formula; space group; method; result
Sc2Li3Ga6; No. 191; ML-r2SCAN; ω_p 3.8 eV
Y2PtCuGa2; No. 187; ML-r2SCAN; ω_p 4.7 eV
Hf8ReRu2C2N2; No. 44; ML-r²SCAN, from the Fermi surface; average unscreened plasma frequency 2.9 eV
CaY3Pd4; No. 26; ML-r2SCAN; ω_p 3.5 eV
Sr2MnNi3As4; No. 115; ML-r2SCAN; ω_p 3.1 eV
FeCo3Ga4; No. 229; ML-r2SCAN; ω_p 3.9 eV
ZrY4In3; No. 166; ML-r2SCAN; ħω_p (r²SCAN) 2.4 eV
Dy11Pd4Al9; No. 65; ML-r2SCAN; ω_p 2.7 eV
BaPd2Au10; No. 69; ML-r2SCAN; ω_p 4.4 eV
Ca2Fe4AlSi3; No. 115; ML-r2SCAN; ω_p 2.0 eV
Y2GeBi5; No. 107; ML-r²SCAN+rVV10; ω_p 5.1 eV
Pd2InO3; No. 164; ML-r2SCAN; ω_p 2.3 eV
TiAlIn2Pd2; Im-3m; ML-r2SCAN; ω_p 3.6 eV
YMg3Pd4; P4/mmm; ML-r2SCAN; ω_p 5.6 eV
Zr2Al2Ag5Pd5; No. 123; ML-r2SCAN; ω_p 4.1 eV
Nd2W2O3; No. 14; ML-r2SCAN; ω_p 2.5 eV
Ca2InGa7; No. 115; ML-r2SCAN; ω_p 4.6 eV
Y5Os4Al14; No. 14; ML-r2SCAN; ω_p 1.9 eV
Al5Mn6Zn; No. 71; ML-r2SCAN; ω_p 4.0 eV
ZrSc6TiNb4Ni4; No. 71; ML-r2SCAN; ω_p 2.6 eV
K2AlGa3Ag6; No. 3; ML-r2SCAN; ω_p 3.5 eV
Sr3Pd2In9; Immm; ML-r2SCAN; ω_p 3.6 eV
Sc4AsPSe2; No. 11; ML-r2SCAN; ω_p 3.8 eV
Sr6Ca9Mg4Zn4Ir3; No. 149; ML-r2SCAN; ω_p 2.2 eV